Approximate values: calculated results with some random noise added.

Approximate r²SCAN+rVV10 with HSE06 band edges predicts the CBO (Sb2Te3 − ZrNCl) for 1L-Sb2Te3/1L-ZrNCl to be about -0.1 eV.
Entry for antifluorite Rh2P(110) deposited on orthorhombic AlGaN2(100) [wurtzite (11-20)] (remark: this method failed a lab check: work of separation): approximate r²SCAN+rVV10 work of separation = 2.18 J m-2.
Entry for Mg on Si's site next to Mg on Si's site in alpha-quartz SiO2 (P3221) (remark: Mg_Si–Mg_Si can rearrange into a lower defect): approximate PBE0 (-/2-) double acceptor level above the valence band = about 4.63 eV.
Estimated change in electron Schottky barrier height for As_Ge at the a-Ti0.33(Si,Ge)0.67/Si0.5Ge0.5 contact (plane 2, site 3, 1 Ge + 3 Si neighbours, sample 3) (approximate r²SCAN (VASP, unrelaxed, k points: 4)): -0.6 eV.
The approximate HSE06+SOC number for the change in electron Schottky barrier height of B substituting for Si in atomic layer 2 of the interface between amorphous Hf0.50Si0.50 and Si (site 4, coordinated by 2 Hf and 4 Si, sample 3) is 0.1 eV.
